# Values estimated by a neural network (not first-principles results)

When cubic ScAl3 (Pm-3m, cubic) is calculated with ML-r2SCAN, from the Fermi surface, the average plasma frequency ω_p is 6.02 eV.

We ran ML-r²SCAN on tetragonal La3Y30Sc2In5 (P4/mmm, tetragonal) and found that its incompressibility is 42.4 GPa.

When Sn0.59Zn0.22Ga0.19O1.685 glass is calculated with ML-r2SCAN+rVV10 (remark: a learned potential made the glass), the density is 6.24 g/cm^3.

When Rh(111) in contact with Mo2C(111) (ζ-Fe2N type) is calculated with ML-r2SCAN+rVV10 (remark: this method failed a lab check), the ideal work of separation (W_sep) is 4.26 J m-2.

We ran ML-r²SCAN on the Ca3Tc/ZrO2 interface (remark: a learned potential made the glass) and found that its unrelaxed work of separation is 3.29 J m-2.

When the (110) surface of Tl2TiSnTe4 (I-42m) is calculated with ML-r²SCAN, the surface formation energy is 0.14 J m-2.

When SiYCaOxNy glass (Si:Y:Ca = 57:37:6, O:N = 47:53) is calculated with ML-r2SCAN with HSE06's shift (remark: a learned potential made the glass; this method failed a lab check), the estimated optical band gap E_g from the Tauc plot is 4.30 eV.

When trigonal Ti2SnO6 (P-31m, trigonal) is calculated with ML-r²SCAN, the isotopically pure average lattice thermal conductivity at 300 K (r2SCAN, BTE) is 8.5 W/(m K).

We ran ML-DD-RSH-CAM on a F atom occupying an O lattice site in orthorhombic CsGa2RuO6 (Cmcm, orthorhombic) (remark: further charges may be stable) and found that its E(0/+1) - E_VBM is 2.59 eV.

When tetragonal ZnSnP2 (I-42d, tetragonal) is calculated with ML-r²SCAN, the electronic part of the relative permittivity at the r²SCAN level is 10.5.

We ran ML-r2SCAN+rVV10 on the HfTiSe4 homobilayer (remark: this method failed a lab check) and found that its interfacial work of separation is 0.306 J m-2.

When monoclinic Na2Mn2S3 (C2/c, monoclinic) is calculated with ML-r2SCAN+rVV10, the incompressibility is 40.2 GPa.

When C15H13N3O5 (P-1) is calculated with ML-HSE06, the estimated band gap is 2.84 eV.

We ran ML-r²SCAN on tetragonal Ba2Al3GaGe2S12 (I-42d, tetragonal) and found that its incompressibility is 36.4 GPa.

We ran ML-r²SCAN on the germanium–magnesium anti-site defect pair in tetragonal Sr2MgGe2OS6 (P-42_1m, tetragonal) (charge: 0) and found that its formation energy of a pair of neighbouring anti-site defects is 1.80 eV.

When cubic Bi4Ti3O12 (I-43d, cubic) is calculated with ML-r2SCAN+U, the CBM effective mass is 3.0 m₀.

We ran ML-r²SCAN on tetragonal SrRh2Ge4 (P4/mmm, tetragonal) and found that its estimated band gap is 0.00 eV.

We ran ML-HSE06 on monoclinic ZnSc2GeO6 (P2_1/m, monoclinic) and found that its estimated band gap is 4.68 eV.

When orthorhombic AgBS2 (Pna2_1, orthorhombic) is calculated with ML-r²SCAN, the CBM effective mass is 0.50 m₀.

When amorphous Si81Ge19 oxide is calculated with ML-r²SCAN (remark: a learned potential made the glass), the static dielectric constant ε_0 is 4.09.

When the (121) orthorhombic K2TiTeO6 surface (Pnn2, orthorhombic) is calculated with an ML model of the study of adsorption in HSE06 (starting from r2SCAN's structures), the E_ads of NH3 (HSE06) is -1.27 eV.

When the boron–zirconium anti-site defect pair in hexagonal Zr6Ga2B (P-62m, hexagonal) (charge: 0) is calculated with ML-r²SCAN, the formation energy of a pair of neighbouring anti-site defects is 4.35 eV.

We ran ML-r2SCAN+rVV10 on orthorhombic BaZrSe3 (Cmc2_1, orthorhombic) and found that its estimated band gap is 0.34 eV.

We ran ML-r²SCAN on triclinic CaTh6O13 (P-1, triclinic) and found that its high-frequency dielectric constant ε_∞ is 4.30.